# Neural-network predictions for known or invented materials (not calculations)

formula  theory  n-type Schottky barrier height [eV]
Cu(001) on CaTiO₃(100)  ML-r²SCAN+rVV10 with HSE06 band edges  0.18